Estimates, from a fitted model

# ML-estimated bulk modulus K [GPa]; ML-estimated room-temperature thermal conductivity [W/(m K)]
BrN | 7.5, 2.03
C0.8703Si0.0967Zr | 200, 24.2
MnBi2O4 (manganese bismuth oxide) | 53, 1.99
GdNi6Sb2 (gadolinium nickel antimonide) | 128, 14.6
SmBPt3 | 180, 27.0
In8Ga3P9As2 | 71, 8.2
Sr9LiP7CoO28 | 83, 1.94
Sm1.74Bi0.26Ir2O7 | 195, 2.90
Ba0.57K0.43Fe2As2 | 58, 2.51
Ba2LiInSi2 (barium lithium indium silicide) | 38.0, 1.33
BaYbSi4N7 | 177, 9.1
intermetallic CePt3 | 171, 5.1
intermetallic YNi4Sn12 | 86, 18.6
intermetallic Ta7W3 | 227, 47.2
CaRu4Sb12 (calcium ruthenium antimonide) | 100, 2.21
BCoO3 | 198, 22.8
Cu0.9Mn0.1Cr2O4 | 161, 7.0
SmCu2Si2 | 112, 49.1
Al0.801Ce0.089B2 (aluminum cerium boride) | 174, 60
Ba0.92Ni4Sb10.39Sn1.61 | 77, 10.4
Be3P2 (triberyllium diphosphide) | 98, 19.6
Ta2RuN | 304, 18.7
BiSb6Te2I3 | 32.8, 0.52
Zn(CO)2 | 61, 3.43